Surrogate-model predictions

Cu(111)–fluorite-structured BaF₂(111) interface by ML-predicted r2SCAN+rVV10 (remark: this method failed a lab check: a work of adhesion's change between two substrates) => work of separation (WoS) 0.46 J m⁻²
Pm-3n Mo3Si(111) on I4/mmm WSi2(110) by ML-predicted r2SCAN+rVV10 => work of interfacial separation 4.29 J m⁻²